Surrogate-model predictions

formula & space group & system & theory & migration barrier [eV] \\
\hline
zinc-blende CdTe & No. 216 & diffusion of the Sb$_{Cd}$-Va$_{Cd}$ complex, q=-1 & ML-predicted DFT (r2SCAN) & 1.47 \\
ordered zinc-blende Si$_{0.5}$Ge$_{0.5}$ & No. 216 & Co$_{i}$ diffusion, q=+1 & ML-DFT (r2SCAN) & 0.59 \\
rhombohedral YOF & No. 166 & Te$_{i}$ diffusion, q=+2 & ML-DFT (r2SCAN) & 1.71 \\
zinc-blende ZnSe & No. 216 & Sn$_{i}$ diffusion, q=+4 & ML-estimated hybrid DFT (HSE06) & 1.74 \\
GeO2 & P42/mnm & Mo migration by the interstitial mechanism, rutile, charge +3 & ML-predicted DFT (r2SCAN) & 2.18 \\
Si & Fd-3m & vanadium migration by the interstitial mechanism, diamond-cubic, charge +1 & ML-estimated DFT (r2SCAN) & 1.19 \\
θ-Al$_2$O$_3$ & No. 12 & Mg$_{i}$ diffusion, q=0 & ML-predicted DFT (r2SCAN) & 0.57 \\
4H-SiC & No. 186 & Ta$_{i}$ diffusion, q=+2 & estimated DFT (r2SCAN) & 2.3 \\
zinc-blende ZnS & No. 216 & diffusion of the F$_{S}$-Va$_{S}$ complex, q=+3 & estimated DFT (r2SCAN) & 1.72 \\
rutile SnO$_2$ & No. 136 & K$_{i}$ diffusion, q=+1 & ML-predicted hybrid DFT (HSE06) & 0.34 \\
zinc-blende GaAs & No. 216 & Ta$_{i}$ diffusion, q=+3 & ML-DFT (r2SCAN) & 1.65 \\
monoclinic HfO$_2$ & No. 14 & interstitial vanadium diffusion, q=+2 & ML-DFT (r2SCAN) & 2.97 \\
rock-salt MgO & No. 225 & Ag$_{i}$ diffusion, q=+2 & surrogate DFT (r2SCAN) & 0.79 \\
wurtzite GaN & No. 186 & Co$_{i}$ diffusion, q=0 & surrogate DFT (r2SCAN) & 0.66 \\
rutile TiO$_2$ & No. 136 & Mo$_{i}$ diffusion, q=+6 & ML-estimated DFT (r2SCAN) & 1.26 \\
zinc-blende BAs & No. 216 & diffusion of the K$_{B}$-Va$_{B}$ complex, q=+1 & surrogate DFT (r2SCAN) & 3.49 \\